Estimates for ideal, clean interfaces

Calculations on NiSb2(010) [Pnnm] on YPt2(100) [Fd-3m] with ML-estimated r²SCAN+rVV10 yield a work of separation of 2.36 J/m².

With ML-estimated r²SCAN+rVV10, we obtain for P63/mmc Sr(10-11) on Fm-3m Ag(100) a work of separation of 1.55 J/m².